Surrogate-model predictions for known or invented materials (not first-principles results):

Calculations on Cu(001) on SrHfO3(001) (orthorhombic perovskite structure) with ML-r2SCAN+rVV10 with HSE06 band edges yield an electron injection barrier of 2.01 eV.

With ML-r2SCAN+rVV10 with HSE06 band edges, we obtain for the WO<sub>3</sub>(001) (monoclinic tungsten trioxide structure)–Sc(0001) interface an electron injection barrier of 0.08 eV.

With ML-r2SCAN+rVV10 with HSE06 band edges, we obtain for the Ti-terminated PbTiO<sub>3</sub>(100) (tetragonal perovskite structure)–Ga(010) interface an electron injection barrier of 0.82 eV.

Calculations on the BaF<sub>2</sub>(111) (fluorite structure)–Os(0001) interface with ML-r2SCAN+rVV10 with HSE06 band edges yield an electron injection barrier of 3.66 eV.

Calculations on Os(0001) on LiF(001) (rock salt structure) with ML-r2SCAN+rVV10 with HSE06 band edges yield an electron injection barrier of 6.63 eV.

With ML-r2SCAN+rVV10 with HSE06 band edges, we obtain for the GaN(10−10) (wurtzite structure)–CuAu(101) interface an electron injection barrier of 1.58 eV.

With ML-r2SCAN+rVV10 with HSE06 band edges, we obtain for the C(111) (diamond structure)–Rh(001) interface an electron injection barrier of 4.04 eV.

Calculations on the LaInO<sub>3</sub>(100) (orthorhombic perovskite structure)–CoAl(110) interface with ML-r2SCAN+rVV10 with HSE06 band edges yield an electron injection barrier of 1.22 eV.

With ML-r2SCAN+rVV10 with HSE06 band edges, we obtain for Sn(100) on CaZrO3(001) (orthorhombic perovskite structure) an electron injection barrier of 1.69 eV.

Calculations on the YF<sub>3</sub>(010) (β-YF3 structure)–Ru(0001) interface with ML-r2SCAN+rVV10 with HSE06 band edges yield an electron injection barrier of 3.81 eV.

Calculations on the SnO(001) (litharge structure)–NiAl(110) interface with ML-r2SCAN+rVV10 with HSE06 band edges yield an electron injection barrier of -0.28 eV.

With ML-r2SCAN+rVV10 with HSE06 band edges, we obtain for Fe(110) on MgGa2O4(001) (spinel structure) an electron injection barrier of 1.36 eV.

Calculations on the Ta<sub>3</sub>N<sub>5</sub>(011) (pseudobrookite structure)–W(110) interface with ML-r2SCAN+rVV10 with HSE06 band edges yield an electron injection barrier of 0.26 eV.

Calculations on Rh(001) on YTaO4(010) (M′-fergusonite structure) with ML-r2SCAN+rVV10 with HSE06 band edges yield an electron injection barrier of 1.57 eV.

Calculations on the Li<sub>3</sub>PO<sub>4</sub>(110) (lithiophosphate structure)–Sn(100) interface with ML-r2SCAN+rVV10 with HSE06 band edges yield an electron injection barrier of 4.87 eV.

Calculations on Pb(111) on In2O3(0001) (corundum structure) with ML-r2SCAN+rVV10 with HSE06 band edges yield an electron injection barrier of -0.31 eV.